crystal	space group	method	remark	estimated energy gap [eV]
samarium scandate	Pnma, no. 62	ML-HSE06	4f levels left out	6.27
CuSnSb	F4̄3m, no. 216	ML-HSE06	-	0.00
MnEuAsF	P4/nmm, no. 129	ML-HSE06	-	1.16
TaTiTe4	Pmn21	ML-HSE06	-	0.00
Ag₂FrI₃	Cmcm, no. 63	ML-GW (G0W0 from HSE06)	-	4.27
EuSb₁₄SiAs₁₆	I4̄2m, no. 121	ML-HSE06	-	0.03
SnCs₂Te₃	Pbca, no. 61	ML-HSE06	-	1.72
V₄Ti₂C₃S₃	C2/c, no. 15	ML-HSE06	-	0.00
FeAgRb₄Sb₂	Pnnm, no. 58	ML-HSE06	-	1.40
YCd3Br3	Pm	ML-HSE06	-	0.00
AlZnAsS	Pmm2, no. 25	ML-DD-RSH-CAM with spin-orbit coupling	-	2.14
Ga₄In₄SbP₇	F4̄3m, no. 216	ML-HSE06 with spin-orbit coupling	-	1.18
GaNi₂PdSe₄	I4̄2m, no. 121	ML-HSE06+D3	-	0.00
IrK₂Na₃O₆	C2/m, no. 12	ML-HSE06	-	0.77
In₅Zn₂LiTe₁₀	Cmmm, no. 65	ML-HSE06	-	1.04
Rb5TlSe4	Pmmn	ML-HSE06	-	2.15
BaSrNi8Ge	Amm2	ML-HSE06	-	0.00
P₁₃H₁₁N₃O₂	P1̄, no. 2	ML-HSE06	-	2.71
CoLiSi₂O₆	C2/c, no. 15	ML-PBE0	-	5.12
NpCu2Hg3O8	I41/a	ML-DD-r²SCANH with spin-orbit coupling	-	2.02
Ca2MgCdP2I2	P3m1	ML-HSE06	-	2.49
Pd₈Ca₇BaO₂₄	I4̄m2, no. 119	ML-HSE06	-	1.47
K2TiI2Cl4	I4/mmm	ML-HSE06	-	2.21
sodium disilicate	P3, no. 143	ML-HSE06	-	6.02